Estimates for ideal, clean interfaces

surrogate r2SCAN+rVV10 gives Fm-3m VH2(111) on F-43m CuI(111)A (remark: this method failed a lab check: work of separation) a work of separation of 0.45 J/m². surrogate r2SCAN+rVV10 predicts that cubic PrMg₂(111) with a cubic Cr₃Si(100) overlayer has a work of separation of 3.08 J/m². surrogate r2SCAN+rVV10 predicts that tetragonal ScPO₄(110) with a tetragonal Ca₃BN₃(110) overlayer has a work of separation of 0.84 J/m². surrogate r2SCAN+rVV10 gives rhombohedral Pd₂₀Te₇(01-12) with a tetragonal CuAl₂(101) overlayer a work of separation of 2.9 J/m². surrogate r2SCAN+rVV10 gives TiO₂(100) [P4₂/mnm] with a rhombohedral RbTbS₂(10-14) overlayer a work of separation of 0.66 J/m². surrogate r2SCAN+rVV10 gives tetragonal MoSi₂(001) with a tetragonal Ti₅Te₄(110) overlayer a work of separation of 1.4 J/m². surrogate r2SCAN+rVV10 predicts that hexagonal TaGe₂(10-10) with a tetragonal Mo₅Si₃(100) overlayer has a work of separation of 4 J/m². surrogate r2SCAN+rVV10 predicts that P4/mmm CoPt(001) on Fd-3m Si(111) (remark: this method failed a lab check: work of separation) has a work of separation of 4.73 J/m². surrogate r2SCAN+rVV10 gives P6/mmm YSi2(10-11) on P4/mmm TiAl(110) a work of separation of 2.48 J/m². surrogate r2SCAN+rVV10 predicts that cubic Na₂Te(111) with a cubic MgS(100) overlayer has a work of separation of 0.26 J/m². surrogate r2SCAN+rVV10 predicts that W(110) [Im-3m] with a cubic Rh₂P(100) overlayer has a work of separation of 5.99 J/m². surrogate r2SCAN+rVV10 gives orthorhombic GdGaO₃(001) with a cubic ScS(100) overlayer (remark: this method failed a lab check: work of separation) a work of separation of 1.84 J/m². surrogate r2SCAN+rVV10 predicts that tetragonal CaHCl(001) with a tetragonal PaAs₂(001) overlayer (remark: this method failed a lab check: work of separation) has a work of separation of 0.67 J/m². surrogate r2SCAN+rVV10 predicts that R-3m KNdS2(10-14) on I-4 Cu2ZnGeTe4(001) has a work of separation of 0.76 J/m². surrogate r2SCAN+rVV10 predicts that tetragonal MgF₂(100) with a cubic SrMg(110) overlayer (remark: this method failed a lab check: work of separation) has a work of separation of 0.56 J/m². surrogate r2SCAN+rVV10 gives tetragonal NbP(001) with a hexagonal Zr₅Ge₃(10-10) overlayer a work of separation of 4.23 J/m². surrogate r2SCAN+rVV10 gives cubic CdS(110) with a tetragonal TaNi₂(001) overlayer (remark: this method failed a lab check: work of separation) a work of separation of 2.16 J/m². surrogate r2SCAN+rVV10 predicts that tetragonal CuAl₂(110) with a hexagonal CrSb(0001) overlayer has a work of separation of 2.28 J/m². surrogate r2SCAN+rVV10 gives R-3m NaN3(01-12) on P21/m HfSe3(001) a work of separation of 0.27 J/m². surrogate r2SCAN+rVV10 gives Fm-3m Cu(100) on Pnma Ni2Ge(001) a work of separation of 3.7 J/m². surrogate r2SCAN+rVV10 gives P21/c SrBiO3(010) on Pm-3m KMgF3(100) a work of separation of 0.77 J/m². surrogate r2SCAN+rVV10 gives hexagonal Ru(10-10) with a hexagonal Mg(10-10) overlayer a work of separation of 3.33 J/m². surrogate r2SCAN+rVV10 gives Pm-3m PbTiO3(110) on F-43m ZnS(110) a work of separation of 1.33 J/m². surrogate r2SCAN+rVV10 predicts that tetragonal AgAlTe₂(101) with a hexagonal Cr₂AlC(0001) overlayer (remark: this method failed a lab check: work of separation) has a work of separation of 2.34 J/m². surrogate r2SCAN+rVV10 predicts that P6/mmm YB2(11-20) on Fm-3m Pd(111) has a work of separation of 4.1 J/m². surrogate r2SCAN+rVV10 gives hexagonal TaSi₂(0001) with a hexagonal LaZn₅(0001) overlayer a work of separation of 3.1 J/m². surrogate r2SCAN+rVV10 predicts that cubic FeNi₃(111) with a cubic AuZn(111) overlayer has a work of separation of 3.12 J/m². surrogate r2SCAN+rVV10 predicts that orthorhombic TlI(001) with a tetragonal InGaSb₂(112) [zincblende (110)] overlayer has a work of separation of 0.46 J/m². surrogate r2SCAN+rVV10 gives Fd-3m YNi2(100) on Fm-3m ZrO2(110) (remark: this method failed a lab check: work of separation) a work of separation of 2.02 J/m². surrogate r2SCAN+rVV10 gives cubic NbRh₃(111) with an orthorhombic CaAg(001) overlayer a work of separation of 2.72 J/m². surrogate r2SCAN+rVV10 gives trigonal ZrS₂(0001) with a cubic GaN(100) overlayer a work of separation of 1.26 J/m². surrogate r2SCAN+rVV10 predicts that trigonal Ta₂C(01-11) with a cubic CoGa(110) overlayer has a work of separation of 3.44 J/m².